Machine-learning estimates.

| Crystal | Space group | System | Theory | Result |
|---|---|---|---|---|
| CaAlB3O7 | Cmme | at 300 K | ML-r2SCAN | lattice thermal diffusivity αL 3.7 mm²/s |
| KYGe₂Se₆ | P2₁ | - | ML-r2SCAN shifted to the HSE06 gap + SOC | long-wavelength index of refraction 2.5 |
| Ag₃Cu₄Sn₄ | Immm | - | ML-r2SCAN | bulk resistivity times mean free path along the axis where the product is largest 15 ×10⁻¹⁶ Ω m² |
| NbZn₆ | Fm-3m | - | ML-r2SCAN | unscreened free-electron (Drude) plasma energy 4.3 eV |